Surrogate-model predictions

tetragonal Nd₂O₂Te(103) with a cubic YB₆(110) overlayer | surrogate r²SCAN+rVV10 (remark: this method failed a lab check: work of separation) | work of separation 1.4 J m⁻²
rhombohedral Cs₂O(101̄4) with an orthorhombic ScGe(001) overlayer | surrogate r²SCAN+rVV10 (remark: this method failed a lab check: work of separation) | work of separation 1.2 J m⁻²
hexagonal MoP(101̄1) with a B2 PrHg(110) overlayer | surrogate r²SCAN+rVV10 | work of separation 2.7 J m⁻²
A15 Nb₃Te(111) with a cubic RhSi(111) overlayer | surrogate r²SCAN+rVV10 | work of separation 4.3 J m⁻²